Surrogate-model predictions

Crystal  Space group  Case  Method  Remark  Result
monoclinic HfO2  -  interstitial vanadium diffusion, q=+2  ML-r2SCAN meta-GGA  -  migration barrier 2.87 eV
HfZrO4  Pc  substitutional C on the O site with Na on the Zr sublattice as its nearest neighbour, an ordered alloy  ML-predicted HSE06  shallow levels aren't counted  transition level above valence band (-3/-5) 4.01 eV